Neural-network predictions (not first-principles results):

BaHfSe3 (space group Cmcm) (T/K = 300) was studied in ML-r²SCAN+rVV10, where its phonon thermal conductivity of the isotopically pure crystal equals 1.9 W/m·K.
a film of La3Mg on HfO2 was studied in ML-r2SCAN (remark: a learned potential made the glass), where its unrelaxed work of separation equals 2.9 J/m^2.
Within ML-r2SCAN, PtCuSi (space group P4/nmm) is found to have a predicted electronic band gap of 0.0 eV.
HfSnO4 (space group P2_1/c) was studied in ML-r2SCAN, where its static dielectric constant κ equals 18.
melt-quenched amorphous niobium indium oxide (In/(Nb+In) = 0.34) was studied in ML-r²SCAN+rVV10 (remark: a learned potential made the glass), where its E equals 80 GPa.
Sc3Si5 on an O-terminated diamond(110) substrate was studied in ML-r²SCAN with HSE06 band edges (remark: this method failed a lab check), where its Φ_Bn equals 3.0 eV.
CaLa2Al3O9 (space group P-3c1) was studied in ML-r2SCAN (remark: without LO-TO splitting), where its highest phonon wavenumber at q = 0 (without LO–TO splitting) equals 745 1/cm.
The (0001) surface of BeAs2N4 (space group R-3) was studied in ML-r²SCAN+rVV10, where its surface energy σ equals 1.7 J/m^2.
Na2Ag2ZrS4 (space group P1) was studied in ML-r²SCAN+rVV10, where its predicted electronic band gap equals 1.6 eV.
Within ML-r²SCAN+rVV10, amorphous Ni57Y43 oxynitride with 30% N (remark: a learned potential made the glass) is found to have a density of 5.5 g/cm³.
Within an ML model of a learned potential, amorphous Si46Ti46Sr8 oxynitride with 15% N is found to have a density of 3.3 g/cm³.
the Cs3MgAl4Bi6Au6 (10-11) surface (space group P6_3mc) was studied in ML-r²SCAN+rVV10, where its surface energy σ equals 0.5 J/m^2.
Within ML-r²SCAN+rVV10 with HSE06 band edges, P63mc GaN(10-10) on P42/nmc HfO2(001) is found to have an E_v(GaN) - E_v(HfO2) of 2.3 eV.
the KN3 (310) surface (space group I4_1) was studied in ML-r2SCAN, where its surface energy σ equals 0.2 J/m^2.
YOF(0001) (R-3m) on a TiS3(10-1) (P2_1/m) substrate was studied in ML-r²SCAN+rVV10 with HSE06 band edges, where its E_v(YOF) - E_v(TiS3) equals -2.1 eV.
A pair of Ag_Al and Al_Ag antisite defects in AgGaAl (space group P3m1) (charge: 0) was studied in ML-r2SCAN, where its ΔE for site exchange of a nearby atom pair equals 0.2 eV.
Within ML-r²SCAN+U and HSE06, NiSnO3 (space group P-42_1c) is found to have a static dielectric constant κ of 11.
Within ML-HSE06, Cl incorporated on the S sublattice in SrHfS3 (space group Pnma) (remark: further charges may be stable) is found to have a (+1/0) defect level above the top of the valence band of 2.3 eV.
Within ML-r2SCAN, AgIn8(PF6)7F6 (space group P1) is found to have a shear modulus G of 3.7 GPa.
Within ML-r2SCAN, the antiperovskite Ti3AlN (111) surface is found to have a surface energy σ of 2.2 J/m^2.
Within ML-r²SCAN and HSE06, CaTaF7 (space group P2_1/m) is found to have a static dielectric constant κ of 10.
amorphous Si71La29 oxide was studied in an ML model of a learned potential, where its density equals 3.5 g/cm³.
the Sr3Mg2Ga9 (112) surface (space group Immm) was studied in ML-r2SCAN, where its surface energy σ equals 0.8 J/m^2.
Within ML-r2SCAN, Cs11Sb3O13 (space group P1) is found to have a shear modulus G of 8 GPa.
Within ML-r2SCAN, amorphous SiCN:H (72 at.% Si, 6 at.% C, 19 at.% N and 3 at.% H, 2.353 g/cm3) (remark: a learned potential made the glass) is found to have a zero-frequency dielectric constant of 15.
ordered ZnGeSb0.5P1.5 (space group C2) was studied in ML-r2SCAN, where its average lattice thermal conductivity κ_L at 300 K without isotope scattering (Boltzmann transport equation, r2SCAN) equals 22 W/m·K.
Within ML-r2SCAN, the PaCo12B6 (10-11) surface (space group R-3m) is found to have a surface energy σ of 2.7 J/m^2.
The (110) surface of Y3Zn9Ga2 (space group Immm) was studied in ML-r2SCAN, where its surface energy σ equals 1.3 J/m^2.
the Ga0.875In0.125As/Zn0.8125Cd0.0625Mg0.125Se heterojunction on AlAs0.1875P0.8125(001) was studied in ML-HSE06+SOC (remark: this method failed a lab check), where its E_v(In0.125Ga0.875As) - E_v(Zn0.8125Cd0.0625Mg0.125Se) equals 1.1 eV.
the Sn2(CN2)3 (11-26) surface (space group R-3c) (from the bulk band edges) was studied in ML-HSE06, where its IP equals 6.6 eV.
Within ML-r2SCAN, InMo(AsO4)3 (space group P2_1) is found to have a predicted electronic band gap of 2.7 eV.
Within ML-r²SCAN+rVV10, P3121 Te(10-10) on F-43m InP(110) (remark: this method failed a lab check) is found to have a work of separation of 0.5 J/m^2.